Estimates, from a fitted model

InCu has an ML-estimated elastic constant C12 that is 90 GPa.